{"formula": "a-InSiOx (In:Si = 59:41)", "xc": "ML-r2SCAN+rVV10", "remark": "a learned potential made the glass", "formation energy [eV/atom]": -2.3}
{"formula": "a-As–Sb–Te (10 at.% As, 21 at.% Sb and 69 at.% Te)", "xc": "ML-r2SCAN+rVV10", "remark": "a learned potential made the glass", "formation energy [eV/atom]": 0.1}
{"formula": "a-C–S (23 at.% C and 77 at.% S, ρ = 2.298 g/cm³)", "xc": "ML-r2SCAN+rVV10", "remark": "a learned potential made the glass", "formation energy [eV/atom]": 0.2}
{"formula": "amorphous W4Se52Te44", "xc": "ML-r2SCAN+rVV10", "remark": "a learned potential made the glass", "formation energy [eV/atom]": 0.1}
{"formula": "amorphous Cu69Sc31 oxynitride with 8% N", "xc": "ML-r2SCAN+rVV10", "remark": "a learned potential made the glass", "formation energy [eV/atom]": -2.0}
{"formula": "amorphous gallium indium aluminum oxide (Ga0.4In0.34Al0.26O1.5)", "xc": "ML-r2SCAN+rVV10", "remark": "a learned potential made the glass", "formation energy [eV/atom]": -2.2}
{"formula": "amorphous B46Ti45Si9 oxynitride with 13% N", "xc": "ML-r2SCAN+rVV10", "remark": "a learned potential made the glass", "formation energy [eV/atom]": -2.6}
{"formula": "amorphous boron yttrium oxide (B0.6Y0.4O1.5)", "xc": "ML-r2SCAN+rVV10", "remark": "a learned potential made the glass", "formation energy [eV/atom]": -3.1}
{"formula": "a-LaTaHfSnOx (La:Ta:Hf:Sn = 51:41:4:4)", "xc": "ML-r2SCAN+rVV10", "remark": "a learned potential made the glass", "formation energy [eV/atom]": -3.4}
{"formula": "a-AlBTiOx (Al:B:Ti = 46:32:22)", "xc": "ML-r2SCAN+rVV10", "remark": "a learned potential made the glass", "formation energy [eV/atom]": -3.0}
{"formula": "amorphous scandium lanthanum oxide (Sc0.55La0.45O1.5)", "xc": "ML-r2SCAN+rVV10", "remark": "a learned potential made the glass", "formation energy [eV/atom]": -3.8}
{"formula": "a-SiYLaGeOx (Si:Y:La:Ge = 59:18:13:10)", "xc": "ML-r2SCAN+rVV10", "remark": "a learned potential made the glass", "formation energy [eV/atom]": -3.1}